ML-r2SCAN meta-GGA predicts that BaGe2O3 (R32) has an ion-clamped dielectric constant (r²SCAN) of 5.0.
ML-r2SCAN and r2SCAN+rVV10 predicts that orthorhombic K₃SbS₄ has a high-frequency relative permittivity of 3.7.